a-Se41Ga33Ge18Si8 by ML-DFT-HSE06 (remark: a learned potential made the glass) → estimated gap without tail states 2.09 eV
a-Si0.72Ta0.21Al0.07O1.53N0.36 by ML-DFT-r2SCAN (remark: a learned potential made the glass) → estimated energy gap including band tails 2.71 eV
amorphous Si38Al29Sc23Ta10 oxide by ML-DFT-r2SCAN (remark: a learned potential made the glass) → estimated energy gap including band tails 4.14 eV
a-SiO2-MgO (molar ratio 90:10) by ML-DFT-r2SCAN (remark: a learned potential made the glass) → estimated energy gap including band tails 4.81 eV
amorphous Si49La34Y11Ta6 oxide by ML-DFT-HSE06 (remark: a learned potential made the glass) → estimated energy gap including band tails 5.65 eV
a-Se28Sb20Si19Te17Ge16 by ML-r2SCAN+D3 (remark: a learned potential made the glass) → estimated gap without tail states 1.27 eV
a-Si0.57Mg0.25Y0.18O1.51N0.1 by ML-DFT-r2SCAN (remark: a learned potential made the glass) → estimated energy gap including band tails 4.06 eV
amorphous Ge22Al19Sb10As49 by ML-DFT-HSE06 (remark: a learned potential made the glass) → estimated gap without tail states 1.93 eV
a-SiO2–TiO2–Al2O3 (64.6 mol% SiO2, 29.6 mol% TiO2, 5.8 mol% Al2O3) by ML-DFT-HSE06 (remark: a learned potential made the glass) → estimated energy gap including band tails 4.59 eV
a-Sc2O3–SiO2–La2O3 (41.5 mol% Sc2O3, 51.9 mol% SiO2, 6.7 mol% La2O3) by ML-DFT-HSE06 (remark: a learned potential made the glass) → estimated energy gap including band tails 5.52 eV
a-Te58Sb17Se14Si11 by ML-DFT-HSE06 (remark: a learned potential made the glass) → estimated gap without tail states 1.48 eV
a-Si0.66Ti0.34O1.45N0.36 by ML-DFT-r2SCAN (remark: a learned potential made the glass) → estimated energy gap including band tails 2.16 eV